Machine-learning estimates, not calculations

compound & theory & remark & ideal work of separation [J/m^2] \\
\hline
Fddd TiGe2(111) on Immm Nb3B4(101) & ML-estimated r2SCAN+rVV10 & - & 3.14 \\
half-Heusler YNiSb(110)/cubic PrN(100) stack & ML-estimated r2SCAN+rVV10 & - & 1.25 \\
P-43m Cu3VS4(110) on Pnma Ca3SiO(001) & ML-estimated r2SCAN+rVV10 & - & 1.63 \\
fcc Al(111)/bcc Li(100) stack & ML-estimated r2SCAN+rVV10 & - & 1.29 \\
c-BN(110)/orthorhombic PdF$_{4}$(110) stack & ML-estimated r2SCAN+rVV10 & - & 1.05 \\
hexagonal MoC(11$\bar{2}$0)/orthorhombic Ta$_{3}$N$_{5}$(001) stack & ML-estimated r2SCAN+rVV10 & this method failed a lab check: work of separation & 3.42 \\
tetragonal WSi$_{2}$(101)/η′-Cu$_{6}$Sn$_{5}$(001) stack & ML-estimated r2SCAN+rVV10 & - & 2.26 \\
La(111) on Mo2B(101) (CuAl2 structure) & ML-estimated r2SCAN+rVV10 & this method has passed no lab check, and failed one on pairs that react & 3.21 \\
F-43m InAs(100) on F-43m TbNiSb(110) & ML-estimated r2SCAN+rVV10 & - & 1.47 \\
tetragonal Ta$_{3}$B$_{2}$(100)/tetragonal ZrAl$_{3}$(001) stack & ML-estimated r2SCAN+rVV10 & - & 3.86 \\
hexagonal Tm(0001)/TiO$_{2}$(101) [P4$_{2}$/mnm] stack & ML-estimated r2SCAN+rVV10 & this method failed a lab check: work of separation & 3.27 \\
Ia-3 Sc2O3(110) on Pm-3m KTaO3(110) & ML-estimated r2SCAN+rVV10 & - & 1.44 \\
R-3c NaNO3(10-11) on I-42m Cu2ZnGeS4(001) & ML-estimated r2SCAN+rVV10 & - & 0.37 \\
orthorhombic Bi$_{2}$GeO$_{5}$(100)/cubic K$_{2}$Se(110) stack & ML-estimated r2SCAN+rVV10 & - & 0.94 \\
fcc Au(111)/orthorhombic MgTi$_{2}$O$_{5}$(001) stack & ML-estimated r2SCAN+rVV10 & this method failed a lab check: work of separation & 0.73 \\
α-Ti$_{3}$AlC$_{2}$(0001)/orthorhombic ZrGeTe$_{4}$(010) stack & ML-estimated r2SCAN+rVV10 & this method failed a lab check: work of separation & 2.5 \\